Neural-network predictions for materials that may not exist (not simulated directly):

crystal; space group; functional; bulk modulus [GPa]
Ni6CoSi; P4/mmm; ML-r2SCAN; 224
SnCaK2Cs2Se4; P-3m1; ML-r2SCAN+rVV10; 25
HgTaRu3Sb9Te3; R3; ML-r2SCAN; 94
Ag3GeTe3; R-3; ML-r2SCAN; 30
Pt2VTi; Amm2; ML-r2SCAN+rVV10; 209
Er2Zn5Si2Pd6Ru; Cm; ML-r2SCAN; 138
Mg17Y2; I-4m2; ML-r2SCAN; 40
CrGeMoWC2O12; P1; ML-r2SCAN+U; 45
holmium oxide bromide (HoOBr); P4/nmm; ML-r2SCAN+rVV10; 47
Ti4RhN2; I4/mmm; ML-r2SCAN; 218
Mn8Nb3Si; P3m1; ML-r2SCAN; 100
Ga3Ba2Ge; Fmmm; ML-r2SCAN+rVV10; 47
Si33C31; Pm; ML-r2SCAN; 217
NaAlW2N4; P-3m1; ML-r2SCAN; 258
lithium zirconium nitride (Li2ZrN2); Ibca; ML-r2SCAN; 106
HfTa2ReOsB2; Amm2; ML-r2SCAN; 291